# Estimates from a network trained on simulations for known or invented materials

ML-r2SCAN+rVV10 run on Cs2Rb2Mn2Br7Cl in C2 finished: hole mass = 6.9 m_e
ML-r2SCAN meta-GGA run on Zn3Sc2Se6O18 in R-3c, rhombohedral finished: hole mass = 9.6 m_e
ML-r2SCAN+rVV10 run on C16H17P3O2 in P-1 finished: hole mass = 9.5 m_e
ML-r2SCAN+rVV10 run on ordered Sn0.5Ge0.5Te0.5Se0.5 in Pmn21, orthorhombic finished: hole mass = 0.296 m_e
ML-r2SCAN+U run on Ca3Mn3Mo6P2O20 in C2/c finished: hole mass = 10.3 m_e
ML-r2SCAN+U run on ZnBa2O4 in Pnma, orthorhombic finished: hole mass = 3.7 m_e
ML-r2SCAN meta-GGA run on HfCa3Si2O9 in Cm, monoclinic finished: hole mass = 3.8 m_e
ML-r2SCAN meta-GGA run on ordered Cd0.75Zn0.25Se in Cmm2, orthorhombic finished: hole mass = 0.77 m_e
ML-r2SCAN meta-GGA run on Au2SrF8 in I-4, tetragonal finished: hole mass = 18.1 m_e
ML-r2SCAN+U run on Tl2MnF5·H2O in P21/m, monoclinic finished: hole mass = 4.1 m_e
ML-r2SCAN+rVV10 run on CaTlBrCl2 in Cmcm, orthorhombic finished: hole mass = 1.83 m_e
ML-r2SCAN+U run on SnHfMg2O6 in R3, rhombohedral finished: hole mass = 4.3 m_e